ML-HSE06 predicts that Cs2Ra(SeO3)2 (#166) has a predicted band gap of 5.7 eV.